Zr2TaSi [C2/m] | ML-r2SCAN | vibrational free energy F_vib at T = 100 K 30.5 meV atom⁻¹
Cs(NH3)2NH2 [C2221] | ML-r²SCAN+rVV10 | vibrational free energy F_vib at T = 100 K 207.0 meV atom⁻¹
ordered Sr1.5Ca0.5Th2C3 [Pm] | ML-r2SCAN | vibrational free energy F_vib at T = 100 K 37.7 meV atom⁻¹
Ba2TiO4 [Ibam] | ML-r²SCAN+U | vibrational free energy F_vib at T = 100 K 48.6 meV atom⁻¹
LiYGe [P-62m] | ML-r2SCAN | vibrational free energy F_vib at T = 100 K 35.7 meV atom⁻¹
AlSi31O64 [C2] | ML-r2SCAN | vibrational free energy F_vib at T = 100 K 101.3 meV atom⁻¹
Ba3MgMn3F20 [Fm-3m] | ML-r²SCAN+U | vibrational free energy F_vib at T = 100 K 50.4 meV atom⁻¹
CsAuO2 [Cmcm] | ML-r2SCAN | vibrational free energy F_vib at T = 100 K 41.4 meV atom⁻¹
VAg2Sb2As2PSe12 [P1] | ML-r²SCAN+rVV10 | vibrational free energy F_vib at T = 100 K 18.7 meV atom⁻¹
LuNiAs [F-43m] | ML-r²SCAN+rVV10 | vibrational free energy F_vib at T = 100 K 25.1 meV atom⁻¹
ZrSc8Hg2N2 [P42/mcm] | ML-r2SCAN | vibrational free energy F_vib at T = 100 K 36.7 meV atom⁻¹
BaSr2VF8 [P2/m] | ML-r²SCAN+U | vibrational free energy F_vib at T = 100 K 38.1 meV atom⁻¹
LaEuScInO6 [P42/m] | ML-r2SCAN | vibrational free energy F_vib at T = 100 K 54.0 meV atom⁻¹
Rh2S3 [P3m1] | ML-r²SCAN+rVV10 | vibrational free energy F_vib at T = 100 K 46.6 meV atom⁻¹
Mg2AlVO6 [P-1] | ML-r2SCAN | vibrational free energy F_vib at T = 100 K 78.8 meV atom⁻¹
NdCu6Pd3Se13 [Fm-3m] | ML-r2SCAN | vibrational free energy F_vib at T = 100 K 21.1 meV atom⁻¹
LiGaP8 [P21212] | ML-r2SCAN | vibrational free energy F_vib at T = 100 K 48.8 meV atom⁻¹
Sr3Si2GeB6O18 [R-3c] | ML-r2SCAN | vibrational free energy F_vib at T = 100 K 104.2 meV atom⁻¹
Ti4GaC2 [P63/mmc] | ML-r2SCAN | vibrational free energy F_vib at T = 100 K 62.8 meV atom⁻¹
Ba6FeIr2O12 [C2/m] | ML-r²SCAN+U | vibrational free energy F_vib at T = 100 K 45.1 meV atom⁻¹
TlNO4 [I41/amd] | ML-r2SCAN | vibrational free energy F_vib at T = 100 K 85.0 meV atom⁻¹
BaSiF6 [P21/c] | ML-r2SCAN | vibrational free energy F_vib at T = 100 K 61.2 meV atom⁻¹
Ti2TcAl [Cmcm] | ML-r2SCAN | vibrational free energy F_vib at T = 100 K 41.6 meV atom⁻¹
Sc4Mg3 [I4/mmm] | ML-r2SCAN | vibrational free energy F_vib at T = 100 K 30.3 meV atom⁻¹
HfI4 [P42/m] | ML-r2SCAN | vibrational free energy F_vib at T = 100 K 2.7 meV atom⁻¹
anti-ThCr2Si2-type Gd2BiO2 | ML-r2SCAN | vibrational free energy F_vib at T = 100 K 35.7 meV atom⁻¹
ordered ZnTe0.25Se0.625S0.125 [P3m1] | ML-r2SCAN | vibrational free energy F_vib at T = 100 K 22.6 meV atom⁻¹
WB [I41/amd] | ML-r2SCAN | vibrational free energy F_vib at T = 100 K 66.7 meV atom⁻¹
MnCl2 [P-3m1] | ML-r²SCAN+U+rVV10 | vibrational free energy F_vib at T = 100 K 26.9 meV atom⁻¹
Cr2WO6 [P-31m] | ML-r²SCAN+U | vibrational free energy F_vib at T = 100 K 77.7 meV atom⁻¹
FeZrSbO6 [P42nm] | ML-r²SCAN+U | vibrational free energy F_vib at T = 100 K 68.8 meV atom⁻¹
GaTe [P63/mmc] | ML-r²SCAN+rVV10 | vibrational free energy F_vib at T = 100 K 17.4 meV atom⁻¹